Surrogate-model predictions

Formula  Space group  System  Method  Remark  Result
3C-SiC  -  substitutional Cl on the C site directly beside Cu at an interstitial site  estimated HSE06  shallow levels aren't counted  transition level above valence band (+2/+1) 1.94 eV
HfO2  P21/c  -6 state of Be_Hf with a neighbouring V_Hf, monoclinic  ML-estimated r2SCAN  -  long-range migration barrier 1.98 eV
BN  F-43m  nearest-neighbor pair of a tin atom occupying a boron site and magnesium in place of one boron atom  ML-HSE06  shallow levels aren't counted  0/-2 thermodynamic level below the CBM 0.19 eV
alpha-Al2O3  -  Ca on Al's site next to Zn on Al's site  surrogate HSE06  shallow levels aren't counted  transition level below conduction band (-1/-2) 6.26 eV